None of the values below was calculated or measured; each is a machine-learned estimate of what the named method would yield. Some random noise has been added.

This section concerns a single vanadium interstitial at the boundary between SiGe(100) and a film of Mg (hcp) (remark: an idealized interface), whose interface segregation energy (lowest-energy interface site minus semiconductor bulk site) in ML-DFT-r2SCAN is -1.97 eV.
Going by ML-DFT-r2SCAN, the interface segregation energy (referenced to the dopant inside the semiconductor, negative if the best interface site attracts it) for N on the Si sublattice in the interfacial region of BaSi (relaxed from COD 2311051)/Si(100) (remark: an idealized interface) should be about -2.7 eV.
As for substitutional S on the Si site in the interfacial region of Y5Ge3 (Mn5Si3 type)/Si(100) (remark: an idealized interface), the energy of segregation (dopant at the optimal interface site minus dopant in the semiconductor) with ML-DFT-r2SCAN comes out at -3.17 eV.
Modelling a single Mo interstitial at the interface between Y3Si5 and SiGe(100) (remark: an idealized interface) with ML-DFT-r2SCAN, one finds that the segregation energy per dopant atom is about -1.6 eV.
The value we adopt for the ML-DFT-r2SCAN best-site segregation energy of interstitial Li located at the Si(111)/HfGe boundary (remark: an idealized interface) is -0.5 eV.
